Surrogate-model predictions

Formula; Case; Theory; Remark; Result
sapphire (Al2O3); Lu-C pair (Lu_{Al}–C_{Al}); estimated DFT-HSE06; shallow levels aren't counted; transition level above valence band (-3/-4) 6.64 eV
hafnon (HfSiO4); B-Al pair (B_{Si}–Al_{Hf}); estimated DFT-HSE06; -; binding energy (positive if they attract) (Al_Hf(0) + B_Si(+1) → Al_Hf–B_Si(+1)) 1.07 eV